Estimates, from a fitted model

Columns: ML-estimated Debye temperature [kelvin]; ML-estimated bulk modulus [gigapascals]; ML-estimated highest Γ-point phonon frequency [cm-1]; ML-estimated atomic volume [Å³ per atom]
Pt2O3 is 333, 251, 671, 11.79
Zn3O4 is 424, 150, 653, 11.28